Estimated by a model fitted to DFT

Si-I, substitutional As on the Si site and an extra Na atom between lattice sites side by side; estimated HSE06 (remark: shallow levels aren't counted); transition level above valence band (+2/0): 0.87 eV
C [Fd-3m], magnesium atom occupying a carbon site next to a cobalt interstitial; ML-HSE06 (remark: shallow levels aren't counted); 0/-1 charge-state transition energy above the VBM: 2.45 eV
Y2O3, -3 state of Lu(Y) diffusing via V(Y), bixbyite; ML-estimated HSE06; migration energy: 2.9 eV
α-quartz SiO2, nearest-neighbour configuration of Be on the Si sublattice and N at an interstitial site; ML-predicted HSE06; defect-pair binding energy for Be_Si(-1) + N_i(0) → Be_Si–N_i(-1): 3.42 eV
rock-salt TiN, vacancy-mediated Ru_N (V_N partner); estimated r2SCAN; migration energy: 3.79 eV
HfZrO4 [Pc], one Na atom in an interstitial position with Ta at a site normally held by Hf as its nearest neighbour, an ordered alloy; ML-HSE06; charge-conserving binding energy for Ta_Hf(+1) + Na_i(+1) → Ta_Hf–Na_i(+2): 0 eV
wurtzite AlN, Ca_Al-Ga_N complex; estimated HSE06; binding energy (positive if they attract) (between neutral defects): 2.39 eV
beta-Ga2O3 [C2/m], extra Ga atom between lattice sites in the first coordination shell of Lu substituting for Ga; ML-predicted HSE06; binding energy with the Fermi level at mid-gap: 0.3 eV
rutile GeO2 [P42/mnm], Si at a site normally held by Ge paired with Sc at a site normally held by Ge at nearest-neighbour distance; estimated HSE06; energy gain upon Sc_Ge(0) + Si_Ge(0) → Sc_Ge–Si_Ge(0): 0.26 eV
monoclinic ZrO2, germanium in place of one zirconium atom next to an extra, interstitial chromium atom; ML-predicted HSE06 (remark: shallow levels aren't counted); transition level for +4/+3 relative to the VBM: 0.18 eV
B3 AlAs, Cd-on-Al substitution next to O occupying one As site; ML-HSE06; binding energy (positive if they attract) (between neutral defects): 2.47 eV
Al2O3 [C2/m], interstitial Bi diffusion, θ-phase, charge +1; ML-estimated r2SCAN; kinetic barrier to long-range diffusion: 0.74 eV
zircon-type HfSiO4, Ga on Hf's site next to a vacancy of O; ML-predicted HSE06; charge-neutral pair binding energy: 3.56 eV
anatase TiO2, Ge_Ti-Si_O complex; ML-predicted HSE06; binding energy (positive if they attract) (Ge_Ti(0) + Si_O(+2) → Ge_Ti–Si_O(+2)): 0.9 eV
2H-WSe2, interstitial Be next to interstitial H; ML-HSE06; binding energy evaluated at the valence band's top: -0.77 eV
4H-SiC, 0 state of interstitial Cu; ML-r2SCAN; hopping barrier for long-range diffusion: 1.21 eV
bulk 2H-WS2, complex of a missing W atom and a Mn interstitial; surrogate HSE06; defect-pair binding energy for v_W(-1) + Mn_i(+1) → v_W–Mn_i(0): 2.97 eV
hexagonal La2O3, cadmium replacing a lanthanum atom paired with hafnium at a lanthanum site; estimated HSE06; binding energy of the neutral pair: 4.55 eV
zinc-blende GaAs, In on Ga's site next to W on Ga's site; ML-estimated HSE06 (remark: shallow levels aren't counted); CBM-referenced depth of ε(0/-1): 0.03 eV
monoclinic HfO2 [P21/c], N on O's site next to Sn on Hf's site; estimated HSE06; pair binding energy for a Fermi level at mid-gap: 0.3 eV
InP, Mo_In + V_In complex, q = 0, zinc-blende; ML-HSE06; migration energy: 2.15 eV
zinc-blende GaP, O_i defect next to the Co interstitial; ML-HSE06; binding energy (positive if they attract) (between neutral defects): 0.34 eV
ZnTe [F-43m], migration of interstitial arsenic, zinc-blende, charge -1; estimated r2SCAN; migration energy: 0.69 eV
rock-salt MgO, C_O-Y_Mg pair; estimated HSE06 (remark: shallow levels aren't counted); transition level above valence band (+7/+5): 0.39 eV